crystal; space group; method; remark; result
Cu₃ScTe₃; R-3, rhombohedral; ML-DFT-r2SCAN; -; hole mass 0.301 m₀
ZnAlSbTe; R3m, rhombohedral; ML-HSEsol; without LO-TO splitting; highest-frequency Γ mode without LO–TO splitting 328 cm⁻¹
KTaₓSb₁₋ₓO₃ (x = 0.25)/BaₓSr₁₋ₓTiO₃ (x = 0.5) heterojunction, strained to SrSnO₃ (001); -; an ML model of a dielectric-dependent hybrid with spin–orbit coupling; this method failed a lab check; valence band offset of KTa₀.₂₅Sb₀.₇₅O₃ with respect to Ba₀.₅Sr₀.₅TiO₃ -0.68 eV
amorphous As42Ta17Te36Se5; -; ML-r2SCAN+rVV10; a learned potential made the glass; dens. 6.16 g cm⁻³